# Machine-learning estimates for materials that may not exist

[ML-r2SCAN+rVV10] P63/mmc Nb4AlC3(0001) on Pnma NiGe(001): contact potential = 0.07 eV
[ML-r2SCAN+rVV10] Pm-3m NiAl(110) on Fm-3m YB12(111): contact potential = -1.05 eV
[ML-r2SCAN+rVV10] hexagonal LaGa2(0001) grown on hexagonal Zr(10-10): contact potential = 0.76 eV
[ML-r2SCAN+rVV10] cubic TaC(100) grown on fcc Rh(111): contact potential = -1.61 eV
[ML-r2SCAN+rVV10] Fm-3m TiC(100) on P-6m2 MoP(0001), fit 3: contact potential = 0.39 eV
[ML-r2SCAN+rVV10] rhombohedral Pd20Te7(10-11) grown on cubic TbHg(111): contact potential = 1.70 eV
[ML-r2SCAN+rVV10] Fd-3m PrMg2(111) on Fm-3m Al(110): contact potential = -0.94 eV
[ML-r2SCAN+rVV10] bcc Li(100) grown on bcc Ta(110): contact potential = -1.93 eV